# Values estimated by a neural network for known or invented materials

Ta₃Ge [Pmmn, #59] was studied in ML-DFT (r2SCAN), where its shear modulus equals 74 GPa.